Estimates from a network trained on simulations for real and hypothetical materials:

ML-HSE06 predicts that CuTi3Se7 [Cc] (remark: without LO-TO splitting) has an ω_max(Γ) of 311 cm^-1.

an ML model of the study of adsorption in HSE06 (starting from r²SCAN's structures) predicts that the (110) surface plane of RuV2Zr2 [I4/mmm] has a HSE06-calculated hydrogen adsorption energy ΔE_H of -1.3 eV.

ML-r²SCAN+U+rVV10 predicts that FrK2CrO4 [I-42m] has a shear modulus μ of 14 GPa.

ML-r2SCAN predicts that niobium oxydichloride (NbOCl2) [C2/m] has a direction-averaged coefficient of linear thermal expansion (CLTE) at 300 K of 15 10⁻⁶/K.

ML-r²SCAN+rVV10 with HSE06 band edges predicts that the δ-NbN (100)/rhombohedral GaF3 (01-12) interface (remark: this method failed a lab check) has an n-type barrier height of 1.0 eV.

ML-r²SCAN+rVV10 predicts that amorphous Ti68Al23W9 oxide (remark: a learned potential made the glass) has a formation energy E_f of -3.2 eV per atom.

ML-r2SCAN gives SrDy2O4 [P-3m1] (temperature: 300) an isotopically pure average lattice thermal conductivity at 300 K (r2SCAN, BTE) of 5 W/(m·K).

ML-r²SCAN+rVV10 with HSE06 band edges predicts that trigonal SrMg2As2 (0001)/orthorhombic Ca2SnO4 (010) has an E_v(SrMg2As2) - E_v(Ca2SnO4) of 2.8 eV.